# Machine-learning estimates for real and hypothetical materials

Calculations on In0.125Al0.4375Ga0.4375N/In0.125Al0.875N on GaN(0001) with ML-HSE06 + spin-orbit coupling (remark: this method failed a lab check) yield a barrier height for holes going from the first layer to the second layer of 0.28 eV.
Calculations on IrNi5Fe6(010) in Cmmm, orthorhombic with ML-r²SCAN yield a work function φ of 4.61 eV.
Calculations on amorphous SiO2/HfO2 with an oxide layer of 75% V and 25% Lu with ML-r²SCAN (remark: a learned potential made the glass; this method failed a lab check; the HfO2 is largely crystalline) yield a ΔVT of -0.147 V.
With ML-r2SCAN+rVV10, we obtain for BiAuIn in P63/mmc, hexagonal an unscreened plasma frequency of 6.64 eV.